A fitted model's guesses for possibly hypothetical materials (not first-principles results):

[ML-PBEsol+U] SrNi2(PO4)2 in R-3: ionic permittivity = 8
[ML-r2SCAN] Ba8Mg6Br7F21 in P2_12_12: ionic permittivity = 8
[ML-r²SCAN+U and HSE06] Sr3HfCr2O8 in P1: ionic permittivity = 13
[ML-r2SCAN] Li3MgNbO5 in P-1: ionic permittivity = 18
[ML-r²SCAN and r²SCAN+rVV10] MgCd4S5 in I-4: ionic permittivity = 3.1
[ML-r2SCAN] H2IBr3O10F2 in Pmmn: ionic permittivity = 7
[ML-r²SCAN+U and HSE06] Sr7Mn4O13 in P2_1/c: ionic permittivity = 10
[ML-r²SCAN+U] ordered Sn0.75Si0.25O2 in Immm: ionic permittivity = 9
[ML-r²SCAN and r²SCAN+rVV10] Ba2SiSe4 in Ama2: ionic permittivity = 6
[ML-r2SCAN] Sr2Al2S5 in Ima2: ionic permittivity = 7
[ML-r2SCAN] Y2SbAsS3O3 in Pbam: ionic permittivity = 13
[ML-r²SCAN+U+rVV10 and HSE06] C10H16ZnO10 in P-1: ionic permittivity = 1.8
[ML-r²SCAN and HSE06] RbPb2I4Br in C2/m: ionic permittivity = 15
[ML-r2SCAN] Ba4Mg3F14 in Imm2: ionic permittivity = 9
[ML-r2SCAN] InAlWO6 in P-31c: ionic permittivity = 17
[ML-r2SCAN] Ba3(ScO3)As in P6_3/mmc: ionic permittivity = 18